Approximate values from a learned model for materials that may not exist

Compound; Space group; Functional; Energy of formation [eV per atom]
SrNiTiN; C2/m; ML-DFT-r2SCAN; -0.86
Lu2NbIrO6; Cm; ML-r2SCAN+U; -2.95
AgCuAl2S4; P21; ML-DFT-r2SCAN; -0.91
Co11Mn7V6O24; P-4m2; ML-r2SCAN+U; -1.75
K2ThOs4Si2P2; I4/mmm; ML-DFT-r2SCAN; -0.57
GeY2Te3; P63/mmc; ML-DFT-r2SCAN; -1.24
Sr4HfSn3O12; P-1; ML-DFT-r2SCAN; -2.79
Ca3InO; P-62m; ML-DFT-r2SCAN; -1.50
Sc2Ni5AlB2; P4/mbm; ML-DFT-r2SCAN; -0.59
CaYPt10; Pmmm; ML-DFT-r2SCAN; -0.68
Ca2Sn; I4/mmm; ML-DFT-r2SCAN; -0.70
Ca8In5Ga15Bi5Au15; C2/m; ML-r2SCAN+rVV10; -0.49
Li6Pd3F14; P1; ML-r2SCAN+U; -2.35
Sc7Ni2Ga; Cmc21; ML-DFT-r2SCAN; -0.33
HfInBiPd2F16; C2/m; ML-DFT-r2SCAN; -2.51
Ni3AgN; Pnma; ML-r2SCAN+rVV10; 0.04